At the ML-r2SCAN level, Mn5Si3 (manganese silicide) (P-6) shows a plasma frequency of 2.53 eV.
According to ML-r2SCAN+rVV10, a (0 2 3)-oriented surface of C2GeZr4 (Cmcm) has a WF of 3.53 eV.
At the ML-r2SCAN level, Cr2FeLiMgNbO8 (P-1) shows a hole effective mass of 21.9 m_e.
At the ML-r2SCAN with HSE06 band edges level, N on B's site in Sr2BaBN3 (P4/mmm) (remark: further charges may be stable) shows a (0/−1) thermodynamic transition level above the valence band edge of 1.40 eV.
According to ML-r2SCAN+U, Ba2In2O5 (barium indium oxide) (Imma) has an effective mass of electrons of 0.29 m_e.
According to ML-RPBE, the (21-30) surface of Sr2NiAgP2 (P-6m2) has a RPBE adsorption energy of CO of -1.43 eV.
According to ML-r2SCAN, amorphous hafnium zirconium lanthanum oxide (Zr/(Hf+Zr+La) = 0.35, La/(Hf+Zr+La) = 0.28) (remark: a learned potential made the glass) has an ε(0) of 22.6.
At the ML-r2SCAN level, BeN2Si (I-42d) shows an ε_∞ of 4.31.
According to ML-vdW-DF3-opt2, Al7MgNa7Se29Si7 (P2_1) has an E_form of -0.80 eV/atom.
At the ML-r2SCAN+rVV10 level, CoAl(110) on Al-ended LiAlO2(101) (γ-LiAlO2 structure) (remark: this method failed a lab check) shows a W_sep of 1.64 J m-2.
According to ML-r2SCAN, the (001) surface of Ba3Ni4Ge4 (Immm) has a WF of 1.67 eV.
At the ML-r2SCAN level, ZrNi on amorphous Al2O3 (remark: a learned potential made the glass) shows an unrelaxed work of separation of 2.97 J m-2.
At the ML-r2SCAN level, the (001) surface of SrPd2O5 (Pmmn) shows an ionization potential of 3.66 eV.
According to ML-r2SCAN, Mo3O15Ra3TiZn (C2/m) has an ε_∞ of 3.92.
According to ML-r2SCAN, BaCaGaSiN (P21/m) has a bulk modulus B of 53 GPa.
At the ML-r2SCAN+rVV10 with HSE06 band edges level, a triclinic Fe3Al2Si3(001)/rhombohedral ZnSnF6(12-32) heterostructure shows a valence band offset ΔE_v (positive if lower in ZnSnF6) of 5.58 eV.
According to ML-r2SCAN+rVV10 with HSE06 band edges, a half-Heusler YNiSb(110)/cubic AlAs(110) heterostructure has a valence band offset ΔE_v (positive if lower in AlAs) of 0.99 eV.
At the ML-r2SCAN+rVV10 level, C9H11NO5S (P2_1) shows a hole effective mass of 8.6 m_e.
According to ML-r2SCAN+rVV10 with HSE06 band edges, monolayer PbI2 on a ZrSiS electrode (remark: this method failed a lab check) has a Schottky barrier height for electrons of 0.59 eV.
At the ML-HSE06+SOC level, InP/In0.125Ga0.875P0.8125Sb0.1875, strained to GaAs (001) (remark: this method failed a lab check) shows a valence band offset ΔE_v (positive if lower in In0.125Ga0.875P0.8125Sb0.1875) of -0.24 eV.
At the ML-r2SCAN+rVV10 level, amorphous S-Te-Ge (42 at.% Te and 7 at.% Ge, balance S) (remark: a learned potential made the glass) shows a modulus of elasticity in tension of 16.4 GPa.
According to ML-r2SCAN with HSE06 band edges, ZrTe3/InP(001) (remark: this method failed a lab check) has a Schottky barrier height for electrons of 0.41 eV.
At the ML-r2SCAN level, amorphous silicon scandium tantalum oxide (Si0.79Sc0.17Ta0.04O1.935) (remark: a learned potential made the glass) shows a per-atom formation energy of -3.02 eV/atom.
At the ML-r2SCAN level, an isolated Si impurity in Cu (P6_3/mmc) shows a heat of solution with respect to the pure elemental solute of -0.24 eV.
At the ML-r2SCAN+U level, KFeO2 (potassium iron oxide) (I-42d) (remark: without LO-TO splitting) shows a highest-frequency Γ mode without LO–TO splitting of 747 cm^-1.
According to ML-r2SCAN+rVV10, amorphous silicon phosphorus aluminum oxide (P/(Si+P+Al) = 0.37, Al/(Si+P+Al) = 0.16) (remark: a learned potential made the glass) has a density of 2.34 g/cm³.
At the ML-r2SCAN level, Hf5Sn3/AlSb(001) shows an interface energy of 0.57 J m-2.
At the ML-r2SCAN+rVV10 level, a film of tetragonal TaP(001) on orthorhombic PtSi(100) (remark: this method failed a lab check) shows a W_sep of 4.37 J m-2.
According to an ML model of a dielectric-dependent hybrid+SOC, SrSnO3/KVO3, strained to KNbO3 (001) (remark: this method failed a lab check) has a conduction band offset ΔE_c (positive if lower in SrSnO3) of -1.11 eV.
At the ML-r2SCAN on a learned potential's paths level, Au migration by the vacancy mechanism in Ti3Au12Zn (P4/mmm) (path: the easiest) shows a migration energy barrier of 0.51 eV.
According to an ML model of a learned potential, amorphous Si84Mg16 oxide has a density of 2.27 g/cm³.
According to ML-r2SCAN+rVV10, Zn/Mg site exchange in ordered Mg0.125Zn0.875Te (F-43m) (charge: 0) has a formation energy of a pair of neighbouring anti-site defects of -0.12 eV.